Calculated results with some random noise added

{"compound": "monoclinic HfO2", "space_group": "P21/c", "system": "interstitial O next to interstitial O", "method": "approximate HSE06", "binding energy of the pair in charge state +1 [eV]": 0.27}
{"compound": "monoclinic ZrO2", "system": "Mg-on-Zr substitution immediately neighbouring Ga at a site normally held by Zr", "method": "approximate HSE06", "binding energy at E_F = mid-gap [eV]": -0.2}
{"compound": "zinc-blende GaAs", "system": "As_Ga substitutional defect adjacent to Si on the Ga sublattice", "method": "approximate HSE06", "complex binding energy, As_Ga(+2) + Si_Ga(+1) → As_Ga–Si_Ga(+3) [eV]": -1}
{"compound": "2H-MoS2", "space_group": "P63/mmc", "system": "Nb substituting for Mo immediately neighbouring the C_S substitutional defect", "method": "approximate HSE06", "binding energy (attraction positive) for C_S(-1) + Nb_Mo(-1) → C_S–Nb_Mo(-2) [eV]": -0.57}
{"compound": "rock-salt MgO", "system": "one Ga atom in place of a host Mg atom next to Al occupying one Mg site", "method": "approximate HSE06", "pair binding energy (Al_Mg(+1) + Ga_Mg(+1) → Al_Mg–Ga_Mg(+2)) [eV]": -0.12}
{"compound": "sapphire (Al2O3)", "system": "Cl-on-O substitution paired with the C-on-O substitution at nearest-neighbour distance", "method": "approximate HSE06", "remark": "the host may rearrange around C_O–Cl_O(+3)", "energy released by the reaction C_O(+2) + Cl_O(+1) → C_O–Cl_O(+3) [eV]": 0.11}
{"compound": "wurtzite GaN", "space_group": "P63mc", "system": "In on the Ga sublattice paired with a single Li interstitial at nearest-neighbour distance", "method": "approximate HSE06", "binding energy of the +1 complex [eV]": -0.05}
{"compound": "BN", "space_group": "F-43m", "system": "C atom occupying a B site next to O on the N site", "method": "approximate HSE06", "binding energy associated with C_B(-1) + O_N(0) → C_B–O_N(-1) [eV]": 2.78}
{"compound": "tungstenite (WS2)", "space_group": "P63/mmc", "system": "nearest-neighbor pair of a H interstitial and Mo at a W site", "method": "approximate HSE06", "fixed-charge binding energy (q = +1) [eV]": 0.18}
{"compound": "β-Ga2O3", "space_group": "C2/m", "system": "complex of carbon in place of one oxygen atom and iron in place of one gallium atom", "method": "approximate HSE06", "remark": "the host may rearrange around C_O–Fe_Ga(+6); C_O–Fe_Ga(+6) may not be converged; C_O(+5) may not be converged", "charge-conserving binding energy for C_O(+5) + Fe_Ga(+1) → C_O–Fe_Ga(+6) [eV]": 2.19}
{"compound": "Hf0.5Zr0.5O2 in hafnia's polar orthorhombic form, with Hf and Zr in alternate (001) planes", "system": "Y substituting for Zr adjacent to one C atom in place of a host O atom", "method": "approximate HSE06", "fixed-charge binding energy for C_O(+3) + Y_Zr(-1) → C_O–Y_Zr(+2) [eV]": 0.71}
{"compound": "4H-SiC", "system": "O on C's site next to O on C's site", "method": "approximate HSE06", "remark": "O_C–O_C(+4) may not be converged", "energy gain upon O_C(+2) + O_C(+2) → O_C–O_C(+4) [eV]": -1.19}
{"compound": "cubic InP", "space_group": "F-43m", "system": "phosphorus in place of one indium atom next to sulfur substituting for phosphorus", "method": "approximate HSE06", "charge-conserving binding energy for P_In(0) + S_P(+1) → P_In–S_P(+1) [eV]": 1.19}
{"compound": "diamond-cubic Ge", "system": "vacancy left by a missing Ge atom in the first coordination shell of the F_i defect", "method": "approximate HSE06", "pair binding energy at total charge -1 [eV]": 1.6}
{"compound": "beta-Si3N4", "system": "nearest-neighbor pair of substitutional P on the Si sublattice and C at a N site", "method": "approximate HSE06", "remark": "some electrons of C_N–P_Si(-4) may be the host's own; C_N–P_Si(-4) may not be converged; some electrons of P_Si(-3) may be the host's own", "binding energy (positive if they attract) (C_N(-1) + P_Si(-3) → C_N–P_Si(-4)) [eV]": -1.38}
{"compound": "zircon-type ZrSiO4", "system": "N atom occupying an O site next to a P atom occupying a Si site", "method": "approximate HSE06", "binding energy for E_F pinned at mid-gap [eV]": 1.03}